Estimates, from a fitted model

ML-estimated band gap [electronvolts]
Rb3Bi2I2.25Br6.75 | 2.27
CKS2 (R-3m, No. 166) | 3.28
As2BiDyO8 | 3.72
AsS3Zn | 2.44
B3S12Sc2Tb3 | 2.16
GeS0.44Se1.56 (P63/mmc, No. 194) | 2.21
Ge0.86Sn0.14O2 | 4.36
Rb2AgSb | 1.38
tantalum silver selenide TaAg3Se4 (P-43m, No. 215) | 2.29
titanium tantalum niobium oxide TiTa0.8Nb0.2O4 | 0.96
Al2.1Ga0.9Si0.0003N3 | 5.01
aluminum indium nitride Al0.77In0.23N | 4.08
N2SY | 2.18
Ag0.6Cu0.4I (F-43m) | 2.87
BaAl2S4 | 5.01
IrSe1.85O0.15 | 0.75